Learned estimates of DFT results (not calculations):

formula & theory & remark & predicted electronic band gap taking tail states into account [eV] \\
\hline
SiO$_{2}$-Ta$_{2}$O$_{5}$-SrO glass (molar ratio 58.3:19:22.6) & ML-DFT-HSE06 & a learned potential made the glass & 5.10 \\
amorphous As67Sc33 oxynitride with 35% N & ML-DFT-r2SCAN & a learned potential made the glass & 2.64 \\
amorphous Si53Sr38Al9 oxide & ML-DFT-r2SCAN & a learned potential made the glass & 4.32 \\
Y$_{2}$O$_{3}$-SiO$_{2}$-La$_{2}$O$_{3}$ glass (molar ratio 44.4:51.9:3.7) & ML-DFT-r2SCAN & a learned potential made the glass & 4.46 \\